Compound, Method, Schottky barrier Φn [eV]
film of Ce(111) on anatase-structured TiO2(001), ML-r2SCAN+rVV10 with HSE06 band edges, -0.01
NiAl(110) on Li2O(111) (antifluorite structure), ML-r2SCAN+rVV10 with HSE06 band edges, 5.34
film of Zn(0001) on Ti-terminated CaTiO3(010), ML-r2SCAN+rVV10 with HSE06 band edges, 0.36
Zn(0001) on KBr(001) (rock salt structure), ML-r2SCAN+rVV10 with HSE06 band edges, 2.66
film of Na(110) on NaTaO3(120), ML-r2SCAN+rVV10 with HSE06 band edges, -0.39
W(110) on SnO(001) (litharge structure), ML-r2SCAN+rVV10 with HSE06 band edges, -0.08
Cu(111) on Ga2O3(11−20) (corundum structure), ML-r2SCAN+rVV10 with HSE06 band edges, 0.82
film of Li(110) on NaTaO3(120), ML-r2SCAN+rVV10 with HSE06 band edges, -0.29
film of Os(0001) on LaPO4(010), ML-r2SCAN+rVV10 with HSE06 band edges, 3.80
CuPd(110) on MgSiN2(100) (β-NaFeO2 structure), ML-r2SCAN+rVV10 with HSE06 band edges, 3.55
CuAu(101) on HfO2(001) (tetragonal zirconia structure), ML-r2SCAN+rVV10 with HSE06 band edges, 1.89
Li(110) on LaAlO3(10−10) (rhombohedral perovskite structure), ML-r2SCAN+rVV10 with HSE06 band edges, 0.77
film of Al3Sc(111) on anatase-structured TiO2(101), ML-r2SCAN+rVV10 with HSE06 band edges, 0.04
film of Pb(001) on GaPO4(01−12), ML-r2SCAN+rVV10 with HSE06 band edges, 2.33
film of Cu(111) on KBr(110), ML-r2SCAN+rVV10 with HSE06 band edges, 2.30
film of Al(001) on MgWO4(−111), ML-r2SCAN+rVV10 with HSE06 band edges, 0.47
film of Ag(111) on AlN(11−20), ML-r2SCAN+rVV10 with HSE06 band edges, 3.01
film of Ni(001) on KTaO3(110), ML-r2SCAN+rVV10 with HSE06 band edges, -0.17
In(101) on Ga2O3(010) (β-gallia structure), ML-r2SCAN+rVV10 with HSE06 band edges, 0.99
film of Pb(001) on CaTiO3(100), ML-r2SCAN+rVV10 with HSE06 band edges, 0.23
Ni(111) on LaInO3(010) (orthorhombic perovskite structure), ML-r2SCAN+rVV10 with HSE06 band edges, 1.99
film of Zn(0001) on YVO4(110), ML-r2SCAN+rVV10 with HSE06 band edges, 0.31
Mg(0001) on Mg-ended KMgF3(001) (cubic perovskite structure), ML-r2SCAN+rVV10 with HSE06 band edges, 3.25
Na(110) on ZrO2(100) (polar orthorhombic hafnia structure), ML-r2SCAN+rVV10 with HSE06 band edges, 0.74
film of CuPd(110) on WO3(001), ML-r2SCAN+rVV10 with HSE06 band edges, 0.31
film of Pt3Sn(111) on Sb2O3(100), ML-r2SCAN+rVV10 with HSE06 band edges, 1.50
film of Tl(0001) on LaScO3(001), ML-r2SCAN+rVV10 with HSE06 band edges, 2.41
film of Pd(001) on rutile-structured GeO2(100), ML-r2SCAN+rVV10 with HSE06 band edges, 0.01
film of Pt(111) on diamond-structured C(111), ML-r2SCAN+rVV10 with HSE06 band edges, 3.94
film of Ag(111) on ScN(001), ML-r2SCAN+rVV10 with HSE06 band edges, -0.07
Hf(0001) on SrF2(111) (fluorite structure), ML-r2SCAN+rVV10 with HSE06 band edges, 2.18
film of Sr(111) on Sn-terminated SrSnO3(010), ML-r2SCAN+rVV10 with HSE06 band edges, -0.21